Output of a DFT surrogate:

Formula, Space group, Functional, Result
Nb1 Ni2 O5, P1, ML-r²SCAN+U, estimated min. direct gap 0.72 eV
Ni3Co2, R-3m, ML-r2SCAN, unscreened Drude ħω_p 7.11 eV